Estimated by a model fitted to DFT

Al(111) on InTaO4(010) (wolframite structure) by ML-r²SCAN+rVV10 (remark: this method failed a lab check: a work of adhesion's change between two substrates) => work of separation 1.74 J/m²
CuAl(001) deposited on MgSiAs2(100) by ML-r²SCAN+rVV10 (remark: this method failed a lab check: work of separation) => work of separation 1.58 J/m²
Pnma LaInO3(001) on R-3m Ba3V2O8(01-12) by ML-r²SCAN+rVV10 => work of separation 1.2 J/m²
cubic C(100) deposited on RbCl(100) by ML-r²SCAN+rVV10 => work of separation 0.31 J/m²
FeNi3(111) deposited on SmRh(111) by ML-r²SCAN+rVV10 => work of separation 3.4 J/m²
WB2(10-12) deposited on Ti3Al(0001) by ML-r²SCAN+rVV10 => work of separation 5.08 J/m²
Pt(100) deposited on tetragonal MoO2(100) by ML-r²SCAN+rVV10 => work of separation 1.88 J/m²
Pm-3m BaNbO3(100) on Pm-3n W(100) by ML-r²SCAN+rVV10 => work of separation 3.05 J/m²
K2Te(111) deposited on ZnO(11-20) by ML-r²SCAN+rVV10 => work of separation 0.55 J/m²
HfSiO4(100) deposited on InGaO3(0001) by ML-r²SCAN+rVV10 => work of separation 1.24 J/m²
Gd2BiO2(101) deposited on NbIr(110) by ML-r²SCAN+rVV10 => work of separation 2.63 J/m²
Ca3BN3(110) deposited on Ge2ON2(110) by ML-r²SCAN+rVV10 => work of separation 2.03 J/m²
P-3m1 Ta2C(0001) on Pm-3m TlCl(100) by ML-r²SCAN+rVV10 (remark: this method failed a lab check: work of separation) => work of separation 0.66 J/m²
Zr3Te(110) deposited on CaAg(001) by ML-r²SCAN+rVV10 => work of separation 2.14 J/m²
ZrTe(10-10) deposited on TaN(10-10) [P-6m2] by ML-r²SCAN+rVV10 => work of separation 0.44 J/m²
Ga4GeO8(001) deposited on TlF3(010) by ML-r²SCAN+rVV10 => work of separation 1.28 J/m²
ZrTe3(001) deposited on SnF4(001) by ML-r²SCAN+rVV10 (remark: this method failed a lab check: work of separation) => work of separation 0.24 J/m²
cubic TaN(100) deposited on hexagonal CdS(11-20) by ML-r²SCAN+rVV10 (remark: this method failed a lab check: work of separation) => work of separation 1.09 J/m²
Bi2O2Te(112) deposited on BaAl2Te4(100) by ML-r²SCAN+rVV10 => work of separation 0.27 J/m²
Pm-3m LaAlO3(110) on Pa-3 FeS2(100) by ML-r²SCAN+rVV10 => work of separation 0.99 J/m²
SrGa4(103) deposited on hexagonal C(0001) by ML-r²SCAN+rVV10 => work of separation 0.29 J/m²
SrPd5(10-10) deposited on Bi2GeTe4(0001) by ML-r²SCAN+rVV10 (remark: this method failed a lab check: work of separation) => work of separation 1.64 J/m²
NbAu2(11-20) deposited on Sb2Se3(101) by ML-r²SCAN+rVV10 (remark: this method failed a lab check: work of separation) => work of separation 1.68 J/m²
MoSi2(110) deposited on ZnF2(100) by ML-r²SCAN+rVV10 (remark: this method failed a lab check: work of separation) => work of separation 0.71 J/m²